## non-crystalline Zr0.65La0.35O1.195N0.42
ML-r2SCAN+rVV10 results
remark: a learned potential made the glass
E-modulus: 111 GPa

## non-crystalline As61N39 (density 2.320 g/cm³)
ML-r2SCAN+rVV10 results
remark: a learned potential made the glass
E-modulus: 62 GPa

## non-crystalline (Ta2O5)0.515(MgO)0.485
ML-r2SCAN+rVV10 results
remark: a learned potential made the glass
E-modulus: 102 GPa

## non-crystalline Ti43Sb11Te46
ML-r2SCAN+rVV10 results
remark: a learned potential made the glass
E-modulus: 45.7 GPa

## a-Zn52Zr48
ML-r2SCAN results
remark: a learned potential made the glass; the modulus is about 15% above a fully relaxed glass's
E-modulus: 87 GPa

## non-crystalline Lu0.87B0.13O0.947N0.368
ML-r2SCAN+rVV10 results
remark: a learned potential made the glass
E-modulus: 115 GPa

## amorphous Mg52Fe48 oxide
ML-r2SCAN+rVV10 results
remark: a learned potential made the glass
E-modulus: 114 GPa

## non-crystalline (ZrO2)0.584(SrO)0.292(Y2O3)0.09(Al2O3)0.034
ML-r2SCAN+rVV10 results
remark: a learned potential made the glass
E-modulus: 102 GPa

## amorphous Cu80In13Zr7 oxynitride with 42% N
ML-r2SCAN+rVV10 results
remark: a learned potential made the glass
E-modulus: 79 GPa

## non-crystalline Fe24Si25B24H27 (density 2.261 g/cm³)
ML-r2SCAN+rVV10 results
remark: a learned potential made the glass
E-modulus: 160 GPa

## non-crystalline (SiO2)0.844(Sc2O3)0.098(Al2O3)0.058
ML-r2SCAN+rVV10 results
remark: a learned potential made the glass
E-modulus: 72 GPa

## non-crystalline As29Sb42Te29
ML-r2SCAN+rVV10 results
remark: a learned potential made the glass
E-modulus: 26.9 GPa

## a-Nb53Co28B19
ML-r2SCAN results
remark: a learned potential made the glass; the modulus is about 15% above a fully relaxed glass's
E-modulus: 161 GPa

## amorphous Si55Hf34Al11 oxide
ML-r2SCAN+rVV10 results
remark: a learned potential made the glass
E-modulus: 85 GPa

## non-crystalline (WO3)0.5(ZnO)0.24(GeO2)0.21(SiO2)0.05
ML-r2SCAN+rVV10 results
remark: a learned potential made the glass
E-modulus: 44.1 GPa

## non-crystalline (PbO)0.582(Ta2O5)0.27(B2O3)0.149
ML-r2SCAN+rVV10 results
remark: a learned potential made the glass
E-modulus: 46.4 GPa